Machine-learning estimates, not calculations

| compound | space group | case | method | remark | result |
|---|---|---|---|---|---|
| HfSiO4 | I41/amd | Si on O's site next to Ta on Hf's site | ML-hybrid DFT (HSE06) | shallow levels aren't counted | (0/−1) level relative to the valence band maximum 3.59 eV |
| zinc oxide | - | Zn-Be pair (Zn_i–Be_i) | surrogate hybrid DFT (HSE06) | shallow levels aren't counted | (+4/+2) level relative to the valence band maximum 1.99 eV |